Task: estimate the ML-r2SCAN+rVV10 result for TiPtGe(110) with a NbAs(001) overlayer (remark: this method failed a lab check).
Answer: work of separation 3.86 J/m²

Task: estimate the ML-r2SCAN+rVV10 result for Y2SiO5(10-1) with an AlInP2(100) [zincblende (110)] overlayer (remark: this method failed a lab check).
Answer: work of separation 1.16 J/m²

Q: What does ML-r2SCAN+rVV10 give for SnSe2(0001) with a VB(010) overlayer (remark: this method failed a lab check)?
A: The work of separation is 3.27 J/m².

Q: What does ML-r2SCAN+rVV10 give for Cmcm TiSi2(010) on P21/c Ba3P14(010) (remark: this method failed a lab check)?
A: The work of separation is 1.42 J/m².